Thanks — so Fe₄GaKO₈ has an ML-estimated volume per atom of 12.9 Å³ per atom, right?